Estimated by a model fitted to DFT

ThSe(100) [Fm-3m] grown on Zr(0001) [P6_3/mmc]
functional: surrogate r2SCAN+rVV10
work of separation: 2.1 J/m²

V(110) on MoN-ended MoN(11−20) (δ-MoN structure)
functional: surrogate r2SCAN+rVV10
remark: this method has passed no lab check, and failed one on pairs that react
work of separation: 5.3 J/m²

AuZn(111) [Pm-3m] grown on Nb3Te(100) [Pm-3n]
functional: surrogate r2SCAN+rVV10
work of separation: 3.1 J/m²

PbSe(100) [Fm-3m] grown on BaZrO3(100) [Pm-3m]
functional: surrogate r2SCAN+rVV10
work of separation: 1.1 J/m²

Pm-3n V3Si(100) on Pm-3m TaIr3(111)
functional: surrogate r2SCAN+rVV10
work of separation: 5.3 J/m²

Na(110) on LiCl(110) (rock salt structure)
functional: surrogate r2SCAN+rVV10
remark: this method failed a lab check: a work of adhesion's change between two substrates
work of separation: 0.3 J/m²

TaC(100) [Fm-3m] grown on BP(110) [F-43m]
functional: surrogate r2SCAN+rVV10
remark: this method failed a lab check: work of separation
work of separation: 1.3 J/m²

Be(0001) [P6_3/mmc] grown on ScF3(100) [Pm-3m]
functional: surrogate r2SCAN+rVV10
remark: this method failed a lab check: work of separation
work of separation: 0.5 J/m²

Ni3Se2(10-11) [R32] grown on VB2(10-12) [P6/mmm]
functional: surrogate r2SCAN+rVV10
work of separation: 2.7 J/m²

Pm-3m TbHg(111) on I4/mmm Hf3Te2(001)
functional: surrogate r2SCAN+rVV10
work of separation: 1.2 J/m²

SrGa2Te4(010) [Cccm] grown on ZnO(0001)A [P6_3mc]
functional: surrogate r2SCAN+rVV10
work of separation: 1 J/m²

NbIr(100) [P4/mmm] grown on TiSi2(021) [Cmcm]
functional: surrogate r2SCAN+rVV10
work of separation: 4.5 J/m²

ZrN(100) [Fm-3m] grown on ZrO2(100) [Pca2_1]
functional: surrogate r2SCAN+rVV10
remark: this method failed a lab check: work of separation
work of separation: 2 J/m²

Pa(101) [I4/mmm] grown on Fe4N(100) [Pm-3m]
functional: surrogate r2SCAN+rVV10
work of separation: 4.4 J/m²

HoTl(100) [Pm-3m] grown on Li2S(110) [Fm-3m]
functional: surrogate r2SCAN+rVV10
remark: this method failed a lab check: work of separation
work of separation: 1 J/m²

I41md NbAs(101) on Im-3m Cs(100)
functional: surrogate r2SCAN+rVV10
work of separation: 1.4 J/m²